| crystal | space group | case | theory | E_m [eV] |
|---|---|---|---|---|
| BaRa₂TeO₂ | C2/c | Te diffusing interstitially, path: the easiest | ML-HSE06 on a learned potential's paths | 0.3 |